formula, functional, remark, n-type SBH [eV]
1L-WS2 on a Ta2Se electrode, ML-r2SCAN+rVV10 with HSE06 band edges, this method failed a lab check, 0.25
1L-MoSi2N4 on a TiTe2 electrode, ML-r2SCAN+rVV10 with HSE06 band edges, this method failed a lab check, 1.36
monolayer PtSe2 on CuZn(110), ML-r2SCAN+rVV10 with HSE06 band edges, this method failed a lab check, 0.89
1L-TiS3 on a TiS2 electrode, ML-r2SCAN+rVV10 with HSE06 band edges, this method failed a lab check, 0.88
1L-SnO on a Cu(111) electrode, ML-r2SCAN+rVV10 with HSE06 band edges, this method failed a lab check, 1.47
1L-MoS2 on a Cd(0001) electrode, ML-r2SCAN+rVV10 with HSE06 band edges, this method failed a lab check, 0.23
monolayer phosphorene on Ir(100), ML-r2SCAN+rVV10 with HSE06 band edges, this method failed a lab check, 0.28
monolayer SnSe2 on Au(111), ML-r2SCAN+rVV10 with HSE06 band edges, this method failed a lab check, 0.04
1L-GaTe on a Zr(0001) electrode, ML-r2SCAN+rVV10 with HSE06 band edges, this method failed a lab check, 0.78
monolayer ZrS3 on Os(10-10), ML-r2SCAN+rVV10 with HSE06 band edges, this method failed a lab check, 0.19
1L-GaSe on a Td-MoTe2 electrode, ML-r2SCAN+rVV10 with HSE06 band edges, this method failed a lab check, 1.35
1L-GeS on a Bi(0001) electrode, ML-r2SCAN+rVV10 with HSE06 band edges, this method failed a lab check, 1.06